Surrogate-model predictions

crystal	space group	case	theory	remark	result
monoclinic HfO2	P21/c	Nb on Hf's site next to interstitial Cu	ML-predicted hybrid DFT (HSE06)	shallow levels aren't counted	charge-state transition level (+/0) referenced to the VBM 4.09 eV
4H-silicon carbide	-	In–La complex (In_C–La_Si)	surrogate hybrid DFT (HSE06)	shallow levels aren't counted	charge-state transition level (2+/+) referenced to the VBM 0.69 eV
ZrO2	P42/nmc	W migration by the interstitial mechanism, tetragonal, charge +4	estimated DFT (r2SCAN)	-	migration barrier 2.54 eV
aluminum nitride	-	Nb–Sn complex (Nb_Al–Sn_Al)	surrogate hybrid DFT (HSE06)	-	binding energy E_b for Nb_Al (q = +1) + Sn_Al (q = +1) ⇌ (Nb_Al-Sn_Al) (q = +2) (energy released on pairing) -0.41 eV
α-aluminium oxide	R3̄c	Fe–Fe complex (Fe_Al–Fe_Al)	ML-hybrid DFT (HSE06)	shallow levels aren't counted	charge-state transition level (-/2-) referenced to the VBM 4.77 eV